Approximate values from a learned model for possibly hypothetical materials:

formula & symmetry & case & functional & heat of solution from its element [eV] \\
\hline
Nb & P63/mmc & dilute Sb solute & ML-r2SCAN meta-GGA & -1.08 \\
hexagonal Zr (zirconium) & P63/mmc & isolated Fe impurity & ML-r2SCAN meta-GGA & 1.05 \\